Estimated by a model fitted to DFT

According to estimated hybrid DFT (HSE06), the Sc_Zr–In_Zr complex in monoclinic zirconia [P2₁/c] has a binding energy of the complex (positive if bound) for neutral defects of 1.02 eV.

At the surrogate hybrid DFT (HSE06) level, the Nᵢ–Liᵢ complex in wurtzite aluminum nitride [P6₃mc] shows a binding energy of the complex (positive if bound) for (Liᵢ-Nᵢ) (q = +1) from Liᵢ (q = +1) + Nᵢ (q = 0) of 0.54 eV.

At the estimated hybrid DFT (HSE06) level, the Se_N–Be_B complex in hexagonal boron nitride shows a binding energy of the complex (positive if bound) for EF = Ev + Eg/2 of 1.75 eV.

At the ML-hybrid DFT (HSE06) level, the Si_O–Mo_Al complex in alpha-alumina shows a binding energy of the complex (positive if bound) for neutral defects of 2.7 eV.

According to ML-estimated hybrid DFT (HSE06), the Niᵢ–In_Ga complex in cubic gallium arsenide has a binding energy of the complex (positive if bound) for neutral defects of 0.08 eV.

At the ML-hybrid DFT (HSE06) level, the Cᵢ–Al_Mg complex in rock salt magnesium oxide shows a binding energy of the complex (positive if bound) for p-type limit, EF = Ev of -1.33 eV.

According to ML-estimated hybrid DFT (HSE06), the Zn_Y–Ca_Y complex in bixbyite yttrium oxide has a binding energy of the complex (positive if bound) for neutral defects of 0.96 eV.

According to surrogate hybrid DFT (HSE06), the Y_Ge–Ga_Ge complex in hexagonal germanium dioxide has a binding energy of the complex (positive if bound) for neutral defects of 1.3 eV.

At the ML-estimated hybrid DFT (HSE06) level, the Mg_C–In_C complex in diamond (carbon) shows a binding energy of the complex (positive if bound) for (In_C-Mg_C) (q = +1) from In_C (q = 0) + Mg_C (q = +1) of 6.07 eV.

According to estimated hybrid DFT (HSE06), the Nᵢ–Cl_O complex in alpha-tin monoxide [P4/nmm] has a binding energy of the complex (positive if bound) for (Cl_O-Nᵢ) (q = +2) from Cl_O (q = +1) + Nᵢ (q = +1) of -0.32 eV.

According to estimated hybrid DFT (HSE06), the Mnᵢ–Cᵢ complex in diamond cubic silicon has a binding energy of the complex (positive if bound) for neutral defects of 2.25 eV.

According to surrogate hybrid DFT (HSE06), Al on La's site next to Mg on La's site in hexagonal La2O3 [P-3m1] has a binding energy of the complex (positive if bound) for (Al_La-Mg_La) (q = -1) from Al_La (q = 0) + Mg_La (q = -1) of 0.18 eV.

According to ML-estimated hybrid DFT (HSE06), the Feᵢ–Ag_Ga complex in cubic gallium antimonide has a binding energy of the complex (positive if bound) for (Ag_Ga-Feᵢ) (q = -1) from Ag_Ga (q = -2) + Feᵢ (q = +1) of 0.6 eV.

According to ML-estimated hybrid DFT (HSE06), the S_P–C_P complex in zinc blende gallium phosphide [F-43m] has a binding energy of the complex (positive if bound) for n-type limit, EF = Ec of 0.38 eV.

According to ML-hybrid DFT (HSE06), the N_O–Cl_O complex in bixbyite indium oxide [Ia-3] has a binding energy of the complex (positive if bound) for Fermi level at the host's own trapped hole's level of -1.55 eV.

At the estimated hybrid DFT (HSE06) level, the Si_N–O_N complex in hexagonal gallium nitride shows a binding energy of the complex (positive if bound) for (O_N-Si_N) (q = +2) from O_N (q = +1) + Si_N (q = +1) of -0.23 eV.

According to ML-predicted hybrid DFT (HSE06), As on In's site next to Cl on P's site in zinc-blende InP [F-43m] has a binding energy of the complex (positive if bound) for EF = Ev + Eg/2 of 0.93 eV.

At the ML-estimated hybrid DFT (HSE06) level, the Vac_Hf–Al_Hf complex in baddeleyite-type hafnium oxide shows a binding energy of the complex (positive if bound) for (Al_Hf-Vac_Hf) (q = 0) from Al_Hf (q = 0) + Vac_Hf (q = 0) of 1.17 eV.

At the ML-estimated hybrid DFT (HSE06) level, the Nb_Si–Be_Si complex in zircon-type ZrSiO₄ shows a binding energy of the complex (positive if bound) for (Be_Si-Nb_Si) (q = -1) from Be_Si (q = -2) + Nb_Si (q = +1) of 0.92 eV.

According to ML-predicted hybrid DFT (HSE06), C on O's site next to Lu on Sc's site in cubic Sc2O3 [Ia-3] has a binding energy of the complex (positive if bound) for neutral defects of 0.08 eV.

According to ML-estimated hybrid DFT (HSE06), the W_Zr–Ca_Hf complex in monoclinic HZO (HfZrO₄) [Pc] (an ordered alloy) has a binding energy of the complex (positive if bound) for (Ca_Hf-W_Zr) (q = +2) from Ca_Hf (q = 0) + W_Zr (q = +2) of 0.37 eV.

At the ML-hybrid DFT (HSE06) level, the Sc_Sn–P_O complex in cassiterite (tin dioxide) shows a binding energy of the complex (positive if bound) for EF = Ev + Eg/2 of 2.48 eV.

According to ML-hybrid DFT (HSE06), the S_N–N_O complex in orthorhombic disilicon dinitride oxide (Si₂N₂O) [Cmc2₁] has a binding energy of the complex (positive if bound) for (N_O-S_N) (q = 0) from N_O (q = -1) + S_N (q = +1) of 0.83 eV.

At the estimated hybrid DFT (HSE06) level, the Sn_La–Sn_La complex in rhombohedral lanthanum aluminate [R-3c] shows a binding energy of the complex (positive if bound) for (Sn_La-Sn_La) (q = +2) from Sn_La (q = +1) + Sn_La (q = +1) of 0.15 eV.

According to ML-predicted hybrid DFT (HSE06), C on F's site next to Re on Ca's site in CaF2 [Fm-3m] has a binding energy of the complex (positive if bound) for neutral defects of 4.62 eV.

According to surrogate hybrid DFT (HSE06), I on O's site next to Li on Be's site in wurtzite BeO [P63mc] has a binding energy of the complex (positive if bound) for neutral defects of 8.68 eV.

According to surrogate hybrid DFT (HSE06), the N_S–Ge_Zn complex in zinc blende ZnS has a binding energy of the complex (positive if bound) for (Ge_Zn-N_S) (q = +1) from Ge_Zn (q = +2) + N_S (q = -1) of 1.68 eV.

According to ML-estimated hybrid DFT (HSE06), the Mnᵢ–C_O complex in monoclinic gallium oxide has a binding energy of the complex (positive if bound) for Fermi level at the host's own trapped hole's level of -2.81 eV.

According to ML-hybrid DFT (HSE06), As on Se's site next to C on W's site in 2H-WSe2 [P63/mmc] has a binding energy of the complex (positive if bound) for (As_Se-C_W) (q = 0) from As_Se (q = 0) + C_W (q = 0) of 0.47 eV.

At the surrogate hybrid DFT (HSE06) level, Cu on Ge's site next to Si on Ge's site in diamond-cubic Ge [Fd-3m] shows a binding energy of the complex (positive if bound) for (Cu_Ge-Si_Ge) (q = -3) from Cu_Ge (q = -3) + Si_Ge (q = 0) of -0.12 eV.

According to ML-estimated hybrid DFT (HSE06), Bi on C's site next to a vacancy of Si in 3C-SiC [F-43m] has a binding energy of the complex (positive if bound) for (Bi_C-Vac_Si) (q = +1) from Bi_C (q = +1) + Vac_Si (q = 0) of 4.14 eV.

At the ML-estimated hybrid DFT (HSE06) level, the Mnᵢ–As_Si complex in beta-silicon nitride shows a binding energy of the complex (positive if bound) for (As_Si-Mnᵢ) (q = -3) from As_Si (q = -3) + Mnᵢ (q = 0) of 1.64 eV.